Estimates from a network trained on simulations for real and hypothetical materials (not calculations):

With ML-DFT-r2SCAN, we obtain for Ti5Ge3/Ga2AsP(110) a specific interface energy γi of 0.44 J/m2.
With ML-r2SCAN+rVV10, we obtain for Ni(111) on Nb-ended NbB2(0001) (aluminium diboride structure) (remark: this method failed a lab check) an interfacial work of separation of 5.42 J/m2.
Calculations on MgP2 [P63/mmc] with ML-optB86b-vdW yield an estimated bandgap of 0.05 eV.
With ML-HSE06 + spin-orbit coupling, we obtain for the GaAs1−xSbx (x = 0.375)–InxAl1−xAs (x = 0.5625) heterointerface on a (110) Ge substrate (remark: this method failed a lab check) a ΔEc (In0.5625Al0.4375As relative to GaAs0.625Sb0.375) of -0.14 eV.